Surrogate-model predictions

According to ML-estimated HSE06, the Li_{Si}-Na_{i} associate in quartz (SiO2) (P3_221) (remark: shallow levels aren't counted) has a (0/+1) charge transition level above the VBM of 1.15 eV.
At the ML-HSE06 level, Hf migration by the interstitial mechanism in Ge (Fd-3m) (diamond-cubic, charge 0) shows a migration barrier of 1.77 eV.
According to ML-r²SCAN, In migration by the vacancy mechanism in Si (Fd-3m) (diamond-cubic, on Si's site, paired with a vacancy of Si, charge +1) has a migration barrier of 2.12 eV.
At the ML-HSE06 level, the Ga_{B}-S_{N} associate in cubic BN shows an E_bind (neutral pair from neutral constituents, positive if bound) of 1.01 eV.
According to ML-predicted r²SCAN, Bi_{i} diffusion in cubic Y2O3 (Ia-3) (bixbyite, q=+1) has a migration barrier of 1.25 eV.
According to surrogate HSE06, the As_{N}-N_{i} associate in 2H-AlN (remark: shallow levels aren't counted) has a (+3/+4) charge transition level above the VBM of 0.25 eV.
According to surrogate HSE06, Li on In's site next to Mg on In's site in bixbyite In2O3 (Ia-3) (remark: shallow levels aren't counted) has a (-3/-2) charge transition level above the VBM of 1.99 eV.
At the ML-HSE06 level, the O_{Se}-Sn_{W} associate in 2H-WSe2 shows an E_bind ((O_{Se}–Sn_{W}) (q = -2) from O_{Se} (q = 0) + Sn_{W} (q = -2), positive if bound) of 0.3 eV.
According to surrogate r²SCAN, Si_{i} diffusion in hexagonal ZnO (P6_3mc) (wurtzite, q=0) has a migration barrier of 0.95 eV.
At the surrogate HSE06 level, the Li_{Ti}-P_{Ti} associate in anatase (TiO2) shows an E_bind (Fermi level in the middle of the gap, positive if bound) of 0.69 eV.
At the surrogate r²SCAN level, Pd migration by the interstitial mechanism in ZnSe (F-43m) (zinc-blende, charge 0) shows a migration barrier of 0.46 eV.
According to ML-predicted HSE06, Al on La's site next to interstitial N in hexagonal La2O3 (P-3m1) (remark: shallow levels aren't counted) has a (0/+1) charge transition level below the CBM of 2.67 eV.
According to ML-r²SCAN, As_{i} diffusion in tetragonal SnO (P4/nmm) (tetragonal, q=-1) has a migration barrier of 0.95 eV.
According to ML-HSE06, the Si_{O}-Be_{i} associate in baddeleyite-type HfO2 has an E_bind ((Si_{O}–Be_{i}) (q = +8) from Si_{O} (q = +6) + Be_{i} (q = +2), positive if bound) of -2.01 eV.
At the ML-predicted HSE06 level, As on Si's site next to interstitial Cl in Si2N2O (Cmc21) (remark: shallow levels aren't counted) shows a (+1/+2) charge transition level above the VBM of 1.01 eV.
At the ML-HSE06 level, B on Hf's site next to Nb on Si's site in HfSiO4 (I41/amd) shows an E_bind ((B_{Hf}–Nb_{Si}) (q = +2) from B_{Hf} (q = +1) + Nb_{Si} (q = +1), positive if bound) of 0.66 eV.
At the surrogate r²SCAN level, the Zn–vacancy pair moving on the Zr sublattice in monoclinic ZrO2 (P2_1/c) (monoclinic, q=-6) shows a migration barrier of 2.07 eV.
According to ML-predicted HSE06, the F_{O}-Be_{i} associate in monoclinic ordered Hf0.5Zr0.5O2 (Pc) (ordered alloy) has an E_bind (Fermi level at the host's own trapped hole's level, positive if bound) of -0.31 eV.
According to estimated HSE06, the Sn_{Ga}-Mn_{i} associate in cubic GaAs has an E_bind ((Sn_{Ga}–Mn_{i}) (q = +1) from Sn_{Ga} (q = +1) + Mn_{i} (q = 0), positive if bound) of 0.03 eV.
At the ML-predicted HSE06 level, Y on Al's site next to interstitial Ni in α-Al2O3 (R-3c) (remark: shallow levels aren't counted) shows a (+1/+2) charge transition level above the VBM of 2.89 eV.
According to ML-HSE06, the Cl_{Te}-Mg_{Cd} associate in zinc blende CdTe (F-43m) has an E_bind ((Cl_{Te}–Mg_{Cd}) (q = +1) from Cl_{Te} (q = +1) + Mg_{Cd} (q = 0), positive if bound) of 0.24 eV.
According to estimated HSE06, the Al_{Si}-P_{C} associate in β-SiC has an E_bind (Fermi level at the conduction band minimum, positive if bound) of 0.52 eV.
According to ML-predicted HSE06, the B_{Mg}-K_{i} associate in rock salt MgO has an E_bind (Fermi level at the conduction band minimum, positive if bound) of 1.9 eV.
According to ML-HSE06, the As_{C}-Na_{i} associate in cubic diamond (C) has an E_bind (neutral pair from neutral constituents, positive if bound) of 1.62 eV.